ML-r2SCAN with HSE06's shift predicts that amorphous C99Al1 oxynitride with 16% N (remark: a learned potential made the glass; this method failed a lab check) has an estimated Tauc bandgap E_g of 4.26 eV. ML-r2SCAN with HSE06's shift gives amorphous Se61Te39 (remark: a learned potential made the glass; this method failed a lab check) an estimated Tauc bandgap E_g of 0.78 eV. ML-r2SCAN with HSE06's shift gives amorphous Si0.65Ca0.23B0.12O0.53N0.79 (remark: a learned potential made the glass; this method failed a lab check) an estimated Tauc bandgap E_g of 4.88 eV. ML-r2SCAN with HSE06's shift predicts that amorphous ZrO2–La2O3–PbO (56.4 mol% ZrO2, 22.7 mol% La2O3, 20.9 mol% PbO) (remark: a learned potential made the glass; this method failed a lab check) has an estimated Tauc bandgap E_g of 3.76 eV. ML-r2SCAN with HSE06's shift predicts that amorphous Hf19As27Sb6Te48 (at.%) (remark: a learned potential made the glass; this method failed a lab check) has an estimated Tauc bandgap E_g of 1.01 eV. ML-r2SCAN with HSE06's shift gives amorphous Ge16Sb56Te15Se13 (at.%) (remark: a learned potential made the glass; this method failed a lab check) an estimated Tauc bandgap E_g of 0.27 eV. ML-r2SCAN with HSE06's shift predicts that amorphous Hf55B34Ti11 oxide (remark: a learned potential made the glass; this method failed a lab check) has an estimated Tauc bandgap E_g of 4.37 eV. ML-r2SCAN with HSE06's shift predicts that amorphous Al2O3–ZrO2–HfO2–La2O3 (42 mol% Al2O3, 42 mol% ZrO2, 13 mol% HfO2, 2.9 mol% La2O3) (remark: a learned potential made the glass; this method failed a lab check) has an estimated Tauc bandgap E_g of 5.54 eV.